Machine-learning estimates for known or invented materials (not simulated directly).

When Ca16SiGe7 [P21] is calculated with ML-r2SCAN, the m_e* is 0.65 m0.
We ran ML-r2SCAN+rVV10 on PaNaCs2PoAt6 [R-3m, rhombohedral] and found that its m_e* is 9.3 m0.
We ran ML-r2SCAN on Ti2Sc2Be2MgO10 [P2_1/c, monoclinic] and found that its m_e* is 2.8 m0.
We ran ML-HSE06 with spin-orbit coupling where it matters, over all directions on lithium orthotantalate [I-43m, cubic] and found that its m_e* is 1.58 m0.
When Li2CdHfF8 [Pm] is calculated with ML-r2SCAN, the m_e* is 0.72 m0.
We ran ML-r2SCAN+rVV10 on OsO6N4Sn8Cl4 [P-1, triclinic] and found that its m_e* is 1.03 m0.
We ran ML-r2SCAN+rVV10 on C15H10O2 [P-1] and found that its m_e* is 6.1 m0.
When Ga3Li3Te2S4 [I-42d, tetragonal] is calculated with ML-r2SCAN, the m_e* is 0.41 m0.
When LiGeAsTe [Pca2_1, orthorhombic] is calculated with ML-r2SCAN+rVV10, the m_e* is 0.56 m0.
We ran ML-r2SCAN on AlFeLiH6 [P6_3, hexagonal] and found that its m_e* is 1.06 m0.
When K4YAc3O8 [R-3m] is calculated with ML-r2SCAN, the m_e* is 0.49 m0.
When Li4CaCdSi2O8 [Pmma] is calculated with ML-r2SCAN+rVV10, the m_e* is 0.55 m0.
We ran ML-r2SCAN+rVV10 on C10H10N5O6V [P-1] and found that its m_e* is 8.1 m0.
When CaK2GeSe4 [P-1, triclinic] is calculated with ML-r2SCAN+rVV10, the m_e* is 0.82 m0.
We ran ML-r2SCAN+U on PuCrBa2O6 [P-1, triclinic] and found that its m_e* is 9.8 m0.
When In2Sr2O5 [P4/mmm, tetragonal] is calculated with ML-r2SCAN, the m_e* is 0.29 m0.